monoclinic Nb1 O11 P1 Pd2 Ta2 (C2/m)
functional: ML-r2SCANh
ion-clamped dielectric constant: 5.45

trigonal Mo1 P2 S2 (P-3m1), V_S, under the most favorable growth conditions for the defect
functional: ML-r2SCAN+rVV10 with HSE06 band edges
remark: further charges may be stable
defect formation energy E^f for a mid-gap Fermi level: 1.92 eV

orthorhombic C12H12HoNaO12 (C222_1)
functional: an ML model of an optimally tuned hybrid with spin-orbit coupling
remark: 4f levels left out
estimated bandgap energy: 5.87 eV

tetragonal Ag4 Au3 Cu28 Pd9 (P4/mmm)
functional: ML-r²SCAN
bulk modulus: 159 GPa

tetragonal AuI(001)/hexagonal CdS(0001)A heterostructure
functional: ML-r2SCAN+rVV10 with HSE06 band edges
barrier height for holes going from AuI to CdS: 0.60 eV

tetragonal Al2 Ge1 Zr1 (I4/mmm), (116) surface
functional: ML-r²SCAN
vacuum work function: 4.13 eV

Be(0001) on Sc2Si2O7(110) (thortveitite structure)
functional: ML-r2SCAN+rVV10 with HSE06 band edges
barrier height ΦBn: 1.95 eV

MgSeO3 (I-43m)
functional: ML-r²SCAN
formation energy: -1.72 eV atom⁻¹

monoclinic N3 O10 Rb1 Ti1 (P2_1)
functional: ML-r2SCAN+rVV10
remark: without LO-TO splitting
highest-frequency Γ mode without LO–TO splitting: 1612 cm^-1

Ca4Se3Cl2 (R-3m)
functional: ML-r2SCAN+rVV10
effective hole mass: 1.04 m_0

triclinic Ge1 O3 Zn2 (P-1)
functional: ML-PBE0
total (electronic + ionic) dielectric constant: 9.2

monoclinic Mo3 Ti4 (Cm)
functional: ML-r2SCAN+rVV10, quasi-harmonic to first order
mean linear thermal expansion coefficient at 300 K from r2SCAN: 6.8 ppm/°C

monolayer GeSe on HfN(100)
functional: ML-r2SCAN+rVV10 with HSE06 band edges
remark: this method failed a lab check
barrier height ΦBn: 0.42 eV

MgWO4(010)–CuAu(101) interface
functional: ML-r2SCAN+rVV10 with HSE06 band edges
barrier height ΦBn: 1.23 eV

monoclinic As2 F1 Sr3 (C2/c)
functional: ML-r2SCAN+rVV10
modulus of rigidity (G): 23.5 GPa

largely disordered CaZr on amorphous HfO2 with 7 O/nm² between them
functional: ML-r²SCAN
remark: a learned potential made the glass
unrelaxed W_sep: 3.35 J m-2

a-Se0.63Sn0.29Sb0.08
functional: ML-r2SCAN+rVV10
remark: a learned potential made the glass
Young's modulus (Y): 23.1 GPa

monoclinic Cr3 Pd2 Pt12 Ta1 (C2/m), (010) surface
functional: ML-r²SCAN
specific surface energy: 2.06 J m-2

tetragonal Cr1 Ge1 Nb1 O6 (P4_2nm), (100) surface, from the bulk band edges
functional: ML-r2SCAN+U
VBM depth below vacuum: 7.78 eV

Nb3Ga contact to Si(110)
functional: ML-r2SCAN with HSE06 band edges
remark: this method failed a lab check
barrier height ΦBn: 0.33 eV

Ti2GaP (P63/mmc)
functional: ML-r²SCAN
αV/3 at 300 K: 9.3 ppm/°C

monoclinic Au1 Cs1 Ho1 O2 S1 (C2/m)
functional: ML-r2SCAN+rVV10
average electron effective mass: 0.83 m_0

NaCuMgF6 (P312), (0001) surface, from the bulk band edges
functional: ML-r2SCAN+rVV10
VBM depth below vacuum: 9.12 eV

orthorhombic In1 N1 O4 (Pcca)
functional: ML-r2SCAN and r2SCAN+rVV10
total (electronic + ionic) dielectric constant: 7.3